Estimated by a model fitted to DFT

{"compound": "Pm-3m ScRh3(111) on Fm-3m Na2Se(111)", "method": "ML-estimated r2SCAN+rVV10", "remark": "this method failed a lab check: work of separation", "work of separation W_sep [J m-2]": 0.7}
{"compound": "film of Pt(001) on BeAl2O4(101)", "method": "ML-estimated r2SCAN+rVV10", "remark": "this method failed a lab check: a work of adhesion's change between two substrates", "work of separation W_sep [J m-2]": 1.7}
{"compound": "cubic Fe(100)/cubic ScNiSb(110) stack", "method": "ML-estimated r2SCAN+rVV10", "remark": "this method failed a lab check: work of separation", "work of separation W_sep [J m-2]": 2.8}
{"compound": "Cmcm BaPdS2(110) on Pnma MgB4(001)", "method": "ML-estimated r2SCAN+rVV10", "work of separation W_sep [J m-2]": 0.9}
{"compound": "tetragonal Y2BiO2(103)/TaN(11-20) [P-62m] stack", "method": "ML-estimated r2SCAN+rVV10", "work of separation W_sep [J m-2]": 1.7}
{"compound": "tetragonal Fe2B(001)/W(100) [Pm-3n] stack", "method": "ML-estimated r2SCAN+rVV10", "work of separation W_sep [J m-2]": 6.2}
{"compound": "P-3m1 Ta2C(10-10) on R-3m RbHoS2(0001)", "method": "ML-estimated r2SCAN+rVV10", "remark": "this method failed a lab check: work of separation", "work of separation W_sep [J m-2]": 0.4}
{"compound": "cubic Fe(100)/tetragonal Mo2N(100) stack", "method": "ML-estimated r2SCAN+rVV10", "work of separation W_sep [J m-2]": 3.8}
{"compound": "Pm-3m KTaO3(110) on R-3m SrCN2(11-20)", "method": "ML-estimated r2SCAN+rVV10", "work of separation W_sep [J m-2]": 0.8}
{"compound": "rhombohedral LiPb(10-11)/tetragonal NbAs(001) stack", "method": "ML-estimated r2SCAN+rVV10", "work of separation W_sep [J m-2]": 2.7}
{"compound": "R-3m KHoS2(10-14) on P63/mmc YSF(10-10)", "method": "ML-estimated r2SCAN+rVV10", "work of separation W_sep [J m-2]": 0.5}
{"compound": "P4/mmm CoPt(100) on P6/mmm BaAg5(11-21)", "method": "ML-estimated r2SCAN+rVV10", "work of separation W_sep [J m-2]": 2.6}
{"compound": "tetragonal TiGa3(101)/tetragonal MoO2(101) stack", "method": "ML-estimated r2SCAN+rVV10", "work of separation W_sep [J m-2]": 2.8}
{"compound": "cubic Cu(111)/hexagonal Na3As(0001) stack", "method": "ML-estimated r2SCAN+rVV10", "remark": "this method failed a lab check: work of separation", "work of separation W_sep [J m-2]": 0.9}
{"compound": "F-43m GaSb(110) on P3121 GeO2(10-11)", "method": "ML-estimated r2SCAN+rVV10", "work of separation W_sep [J m-2]": 0.8}
{"compound": "hexagonal C(0001)/hexagonal WSe2(0001) stack", "method": "ML-estimated r2SCAN+rVV10", "remark": "this method failed a lab check: work of separation", "work of separation W_sep [J m-2]": 0.3}